To the reader: each result here is what a machine-learned model estimates the named functional would give, not a calculation or measurement. Some random noise has been added.

The defect binding energy (pair and separate parts all uncharged, positive means bound) obtained with estimated HSE06 for the Si monovacancy and a single Ca atom replacing Ge on neighbouring sites in SiGe, ordered as zinc blende (the real alloy is random) is 2.80 eV.
Note that the estimated HSE06 total association energy (energy released when the vacancy and all dopants come together, all species neutral) for the BiB3V cluster in Si (Fd-3m) is about 4.1 eV.
The value we adopt for the estimated HSE06 binding energy (energy released when two neutral defects form a neutral pair) of the 1NN complex of one As atom in place of a host Zr atom with a single O interstitial in ZrO2 is about 2.7 eV.
The estimated HSE06 functional places the pair stabilization energy (energy saved by combining two neutral defects into a neutral complex) for As on the O sublattice as a nearest neighbour of a single Ag atom replacing Be in wurtzite BeO at about 2.0 eV.
Here the interfacial segregation energy for Cl at an interstitial site at the plane of contact between GdSi2 (ThSi2 type) and Ge(001) (remark: an idealized interface) is given by estimated r2SCAN as -5.4 eV.
Within estimated r2SCAN, the relaxed work of separation for TiN(001) in contact with HfC(001) (rock salt structure) across an interface containing 1.2e15 atoms/cm² of Cr (remark: not checked against measurements) comes to about 2.7 J/m².
The predicted work of separation for the Al3Sc(111)/C54-type TiSi2(111) junction incorporating B at a coverage of 1/3 ML (remark: this method has passed no lab check, and failed one on pairs that react), using estimated r2SCAN+rVV10, is 2.4 J/m2.
With estimated HSE06, the pairwise binding energy for orthorhombic Si2N2O with S at an interstitial site sitting right next to Ga at a site normally held by Si (remark: all defects neutral) is about 2.14 eV.
In the case of the Cu interstitial at the interface of amorphous Al0.5Ca0.5O0.91N0.23 on Si3Ge(001) (remark: an idealized interface; a learned potential made the glass), the segregation energy per dopant atom from estimated r2SCAN is about -0.53 eV.
Q: What is the estimated r2SCAN solute segregation energy (energy with the dopant at its preferred interface site less that with it in the semiconductor) for Bi on a host lattice site at the interface that Si(001) forms with amorphous SnO2 (remark: an idealized interface; a learned potential made the glass)? A: -0.6 eV.
The entry for a single Nb interstitial at the interface of Si(001) with an overlayer of MoN (rock salt) (remark: an idealized interface) records the estimated r2SCAN interface segregation energy as about -2.1 eV.
The estimated HSE06 data give the pairing energy (isolated neutral defects minus neutral pair, positive if bound) for Ge containing the Fe_i defect and interstitial Cr as nearest neighbours as about 1.91 eV.
When Cd on the W sublattice with Te occupying one S site as its nearest neighbour in WS2 (P63/mmc) (remark: all defects neutral) is treated with estimated HSE06, the defect-pair binding energy is about 0.1 eV.
We report the estimated r2SCAN interfacial dopant segregation energy for one Na atom in an interstitial position placed at the PdGe-on-Ge(111) interface (remark: an idealized interface) as -1.8 eV.
Our estimated r2SCAN estimate of the solute segregation energy (energy with the dopant at its preferred interface site less that with it in the semiconductor) for H at an interstitial site at an interface site in the Yb/Ge(111) stack (remark: an idealized interface) is -1.7 eV.
For reference, the estimated HSE06 neutral binding energy (referenced to the two isolated neutral defects, positive if pairing is favoured) for substitutional Nb on the Ge site adjacent to the S_i defect in quartz-type GeO2 is 4.0 eV.
For H at a site normally held by Si with a single F atom replacing Ge as its nearest neighbour in SiGe (F-43m), the binding energy (neutral pair relative to its separate neutral parts, positive if bound) expected from estimated HSE06 is 2.5 eV.
The entry for the Sn/SiGe(001) heterointerface hosting the B interstitial (remark: an idealized interface) records the estimated r2SCAN bulk-to-interface transfer energy (dopant energy at the best interface site minus that in the semiconductor) as -1.66 eV.
